Estimates from a network trained on simulations for materials that may not exist:

Formula & Functional & Remark & Result \\
\hline
a-Si$_{0.61}$Sc$_{0.39}$O$_{1.498}$N$_{0.204}$ & ML-HSE & a learned potential made the glass & estimated band gap including tail states 4.70 eV \\
monolayer ZrS3 on IrTe2 & ML-r2SCAN+rVV10 & - & unrelaxed interfacial cleavage energy 0.28 J/m2 \\